Machine-learning estimates, not calculations

TiSi$_2$(001) [Fddd] on L10 MnPt(101) was studied in ML-estimated r2SCAN+rVV10, where its ideal work of separation equals 3.6 J m⁻².

Within ML-estimated r2SCAN+rVV10, hexagonal Dy(10$\bar{1}$0) on tetragonal Cr$_5$B$_3$(001) is found to have an ideal work of separation of 4 J m⁻².

orthorhombic ZrPtGe(100) on rhombohedral LaCuO$_3$(01$\bar{1}$2) was studied in ML-estimated r2SCAN+rVV10, where its ideal work of separation equals 7.8 J m⁻².

WC-type MoP(0001) on cubic YbHg(111) was studied in ML-estimated r2SCAN+rVV10, where its ideal work of separation equals 2.9 J m⁻².

Fm-3m Ir(110) on Cmcm LaRh(010) was studied in ML-estimated r2SCAN+rVV10, where its ideal work of separation equals 4.1 J m⁻².

Within ML-estimated r2SCAN+rVV10, trigonal NiTe$_2$(0001) on cubic ZrN(100) is found to have an ideal work of separation of 1.5 J m⁻².

β-Mg$_2$Si(110) on cubic SrN$_2$O$_6$(110) was studied in ML-estimated r2SCAN+rVV10, where its ideal work of separation equals 1.6 J m⁻².

C15 YRh$_2$(110) on orthorhombic MgSiN$_2$(010) was studied in ML-estimated r2SCAN+rVV10 (remark: this method failed a lab check: work of separation), where its ideal work of separation equals 2.1 J m⁻².